Estimates for ideal, clean interfaces

Q: What does ML-predicted r²SCAN+rVV10 give for I4/m Nb4N5(100) on Cmcm NbB(010)?
A: The work of separation is 3.3 J/m².